Machine-learning estimates, not calculations

A defect pair of a substitutional Ga impurity at the Si site and a substitutional O impurity at the N site (Ga_Si–O_N) in β-silicon nitride (P6₃/m) was studied in ML-predicted DFT-HSE06, where its pairing energy (isolated defects minus complex) for Fermi level at the valence band maximum equals 0.73 eV.
Within estimated DFT-HSE06, a defect pair of a substitutional Cl impurity at the C site and a Cl interstitial (Cl_C–Clᵢ) in 4H-silicon carbide is found to have a pairing energy (isolated defects minus complex) for Cl_C× + Clᵢ• ⇌ (Cl_C–Clᵢ)• of 1.87 eV.
A defect pair of a substitutional La impurity at the W site and a Mn interstitial (La_W–Mnᵢ) in 2H-tungsten disulfide (P6₃/mmc) was studied in estimated DFT-HSE06, where its pairing energy (isolated defects minus complex) for La_W′ + Mnᵢ•• ⇌ (La_W–Mnᵢ)• equals 1.26 eV.
Within ML-DFT-HSE06, Ca on Si's site next to a vacancy of Si in α-quartz SiO2 (P3221) is found to have a pairing energy (isolated defects minus complex) for Ca_Si• + V_Si× ⇌ (Ca_Si–V_Si)• of 4.16 eV.
Within ML-predicted DFT-HSE06, a defect pair of a B-on-N antisite defect and a Cl interstitial (B_N–Clᵢ) in h-boron nitride is found to have a pairing energy (isolated defects minus complex) for B_N′ + Clᵢ• ⇌ (B_N–Clᵢ)× of 3.57 eV.
A defect pair of a substitutional Al impurity at the Ti site and a substitutional Re impurity at the Ti site (Al_Ti–Re_Ti) in anatase (titanium dioxide) was studied in ML-DFT-HSE06, where its pairing energy (isolated defects minus complex) for neutral pair from neutral constituents equals 2.93 eV.
Within estimated DFT-HSE06, a defect pair of a substitutional As impurity at the O site and a F interstitial (As_O–Fᵢ) in monoclinic gallium oxide is found to have a pairing energy (isolated defects minus complex) for As_O× + Fᵢ′ ⇌ (As_O–Fᵢ)′ of 0.53 eV.
Within surrogate DFT-HSE06, a defect pair of a substitutional Cd impurity at the Hf site and a substitutional Si impurity at the Hf site (Cd_Hf–Si_Hf) in monoclinic hafnium oxide (P2₁/c) is found to have a pairing energy (isolated defects minus complex) for Cd_Hf′′ + Si_Hf′′ ⇌ (Cd_Hf–Si_Hf)′′′′ of -0.28 eV.
Within surrogate DFT-HSE06, a defect pair of a substitutional Ga impurity at the Al site and a Ni interstitial (Ga_Al–Niᵢ) in wurtzite aluminum nitride is found to have a pairing energy (isolated defects minus complex) for neutral pair from neutral constituents of 0.12 eV.
Within ML-predicted DFT-HSE06, a defect pair of a substitutional Cu impurity at the Zn site and a Cr interstitial (Cu_Zn–Crᵢ) in cubic zinc telluride is found to have a pairing energy (isolated defects minus complex) for Fermi level at the conduction band minimum of 0.15 eV.
Within ML-DFT-HSE06, a defect pair of a substitutional P impurity at the Ce site and a Na interstitial (P_Ce–Naᵢ) in fluorite ceria is found to have a pairing energy (isolated defects minus complex) for P_Ce• + Naᵢ• ⇌ (P_Ce–Naᵢ)•• of 0.48 eV.
A defect pair of a substitutional P impurity at the O site and a Co interstitial (P_O–Coᵢ) in cubic scandium oxide was studied in ML-estimated DFT-HSE06, where its pairing energy (isolated defects minus complex) for P_O••••• + Coᵢ••• ⇌ (P_O–Coᵢ)•••••••• equals -2.29 eV.